Estimates, from a fitted model

Columns: ML-estimated shear modulus [GPa]; ML-estimated bulk modulus [gigapascals]; ML-estimated energy of formation [eV/atom]; ML-estimated hardness [GPa]
CHf3Pd, 81, 167, -0.78, 8.2
Ce2Lu3Hg3PdB2, 38.9, 84, -0.58, 4.27
Cr2SiPt, 79, 188, -0.38, 7.7
Ce2InSi2, 40.7, 71, -0.72, 4.60
IrPtNi2Sb2, 55, 174, -0.31, 3.83
NbZrNi, 46.6, 151, -0.28, 7.3
MnCu6O7, 33.7, 126, -0.97, 4.54
SrAuGa, 21.3, 60, -0.63, 2.85
Ge0.81Sn0.19, 40.8, 70, 0.02, 5.2
Hf2Sm2O7, 94, 175, -3.84, 12.6
ordered Ge0.5Si0.5O2, 36.3, 45.4, -2.56, 9.5
Pt0.48Al0.32Co6.32Nb0.88, 86, 207, -0.16, 6.1
KBeN, 31.7, 53, -0.70, 5.2
EuPb2, 19.5, 39.7, -0.59, 0.93
Mg0.98Co0.02O2H2, 37.3, 41.4, -1.89, 3.61
Sc4AlGe3 (P63/mmc), 62, 92, -0.91, 5.9
NaAlH3LaFe2O10, 46.0, 93, -2.01, 5.8
Sr0.2Ca0.8Al2Ge2, 40.4, 62, -0.45, 4.48
FeLu(SeO3)3, 27.0, 48.7, -1.64, 4.22
LaSi0.29Ni4.71 (P6/mmm), 61, 140, -0.32, 6.0
TaI2, 11.8, 20.6, -0.47, 1.34
PrTaV, 25.3, 77, 0.06, 2.94
MnCrFe, 81, 149, -0.05, 6.7
Nd2AlSi2, 52, 83, -0.77, 5.5
YbLa2, 12.7, 21.5, -0.05, 0.401
Be0.97Zn0.03O, 139, 208, -3.10, 11.8
Bi7N8, 39.9, 65, 0.41, 3.27
Ca(TaF6)F, 23.4, 35.5, -3.70, 2.51
Sc0.2Cd0.8S, 20.5, 65, -1.07, 1.76
I2O7, 23.7, 28.2, -0.14, 2.98
TmRu2C2, 88, 206, -0.36, 8.0
Si3AlW4, 126, 248, -0.25, 13.4